Estimates for ideal, clean interfaces

Formula; Theory; Remark; Work of separation [J/m²]
Ta3B2 (100) grown on InGaSb2 (112) [zincblende (110)]; ML-estimated r2SCAN+rVV10; this method failed a lab check: work of separation; 2.04
CrB (010) grown on YIr2 (110); ML-estimated r2SCAN+rVV10; -; 4.45
Cu15Si4 (100) grown on CsPbF3 (100); ML-estimated r2SCAN+rVV10; this method failed a lab check: work of separation; 0.77
Zr2Se (010) grown on Nd (0001); ML-estimated r2SCAN+rVV10; -; 2.34
HgF2 (100) grown on V2MoO8 (010); ML-estimated r2SCAN+rVV10; -; 0.9
BaBiO3 (10-1) grown on BeSe (110); ML-estimated r2SCAN+rVV10; -; 1.47
Pm-3m Ba3SnO(100) on P63/mmc SrAgP(10-10); ML-estimated r2SCAN+rVV10; this method failed a lab check: work of separation; 0.95
Pnma SrV2O6(100) on P63/mmc MoTe2(0001); ML-estimated r2SCAN+rVV10; -; 0.24
VRh3 (100) grown on Hf5Ge3 (10-10); ML-estimated r2SCAN+rVV10; -; 4.95
Fm-3m LaSb(100) on Pm-3m Ti3AlC(100); ML-estimated r2SCAN+rVV10; -; 1.59
Ru7B3 (10-10) grown on Ti3Se4 (10-10); ML-estimated r2SCAN+rVV10; -; 2.79
SrN6 (011) grown on CaCl2 (010); ML-estimated r2SCAN+rVV10; -; 0.64